Properties predicted by machine learning for possibly hypothetical materials

Formula	Space group	Case	Functional	Remark	Result
barium aluminate (BaAl2O4)	P212121	-	ML-r²SCAN	-	hole effective mass m_h* 7.0 mₑ
Rh2Sb contact to SiGe (110)	-	-	ML-r²SCAN	-	γ_int -0.60 J m⁻²
Pu6Sb2N	C2/m	(311)-oriented surface	ML-r²SCAN	-	specific surface energy 0.91 J m⁻²
Ca2Zn4Co6CuSi7	P21/m	-	ML-r²SCAN	-	modulus of rigidity 71 GPa
BaCa2Ag6S6	C2/m	(11-1)-oriented surface, from the bulk band edges	ML-HSE06	-	IP 5.09 eV
ScGe2Al	Fm-3m	Al and Sc on each other's sites, charge: 0	ML-r²SCAN	-	E_f (close antisite pair) 0.92 eV
KRa3Ir2Ta2O12	P42/n	neutral oxygen monovacancy, O-rich	ML-r²SCAN	-	formation energy E_f 4.19 eV
Sr2ZnRhO6	P21/c	-	ML-r²SCAN	-	CBM effective mass 2.01 mₑ
Ba3MnSi3C10	Fm-3m	-	ML-LDA	-	predicted electronic band gap 0.00 eV
sodium-magnesium-germanium metallic glass (52 at.% Na, 25 at.% Mg and 23 at.% Ge)	-	-	ML-r2SCAN with HSE06's shift	a learned potential made the glass; this method failed a lab check	predicted optical band gap (Tauc) 1.66 eV
Ru (0001) (P63/mmc) contact to ZnO (0001)A (P63mc)	-	-	ML-r2SCAN+rVV10 with HSE06 band edges	this method failed a lab check	electron barrier height 0.58 eV
H6MnO4	P42/nmc	-	ML-r²SCAN	-	optical dielectric constant 2.60